ML estimates for real and hypothetical materials (not calculations)

1. monoclinic scandium orthotantalate (P2/c, No. 13): ML-r2SCANh, of the electrons alone, at long wavelengths refractive index 2.08
2. monoclinic Ba15Lu2O39V12 (C2, No. 5): ML-HSE06, on the structure from r2SCAN, of the electrons alone, at long wavelengths refractive index 2.21
3. rhombohedral As2SSe2 (R-3m, No. 166): ML-r2SCAN and r2SCAN+rVV10 refractive index 5.03
4. monoclinic Se5Sr2Te (Cm, No. 8): ML-r2SCAN and r2SCAN+rVV10 refractive index 3.59
5. rhombohedral AlCrIn2O6 (R3, No. 146): ML-HSE06 refractive index 2.03
6. rhombohedral BaCa5O12W2 (R3, No. 146): ML-HSE06, of the electrons alone, at long wavelengths refractive index 1.93
7. PdMn2Ge4O12 (P1): ML-HSE06 refractive index 1.95
8. triclinic O12Sc4Sn3 (P-1, No. 2): ML-r2SCAN, of the electrons alone, at long wavelengths refractive index 2.07
9. orthorhombic BaEr2Te4 (Pnma, No. 62): ML-r²SCAN refractive index 2.76
10. LiBeAl2Sb3 (P63): ML-HSE06 refractive index 3.23
11. monoclinic Cd2HfO6Ti (P21/c, No. 14): ML-HSE06, of the electrons alone, at long wavelengths refractive index 2.24
12. tetragonal AmIO (P4/nmm, No. 129): ML-HSE06 refractive index 2.20
13. Ge2TiO4 (P4322): ML-HSE06 refractive index 2.33
14. triclinic Cl10CoLu6 (P-1, No. 2): ML-HSE06 refractive index 2.24
15. monoclinic AgBaS3Y (P21/m, No. 11): ML-r2SCAN and r2SCAN+rVV10 refractive index 2.38
16. monoclinic Cd3Ga2Te6 (C2, No. 5): ML-r2SCAN and r2SCAN+rVV10 refractive index 2.87
17. triclinic AlH5C6OCl2 (P-1, No. 2): ML-r2SCANh, of the electrons alone, at long wavelengths refractive index 1.622
18. trigonal AcGa3La4O12 (P31m, No. 157): ML-r²SCAN refractive index 2.13
19. rhombohedral Ba4CsFe2K3Nb6O24 (R3m, No. 160): ML-PBEsol+U, of the electrons alone, at long wavelengths refractive index 2.43
20. CoGe2O2F6 (Pmmm): ML-r2SCAN+U and HSE06 refractive index 1.545
21. rhombohedral O8SiZr3 (R-3m, No. 166): ML-HSE06, of the electrons alone, at long wavelengths refractive index 2.09
22. tetragonal Ba2OS6Si2Zn (P-421m, No. 113): ML-HSE06 refractive index 2.02
23. monoclinic BO6Sb3 (P21, No. 4): ML-r²SCAN refractive index 2.03
24. monoclinic FeLaO7Si2 (P21/c, No. 14): ML-r2SCAN+U and HSE06 refractive index 1.86